TiRb2B4O9 has a room-temperature ML-estimated refractive index of 1.69.

The ML-estimated refractive index of Zn3Fe2Ge6S18 is 2.6.

It is well established that the ML-estimated index of refraction of Tb3Si2Se8I is 2.72.

Mg0.97Fe0.03O | ML-estimated refractive index | 1.76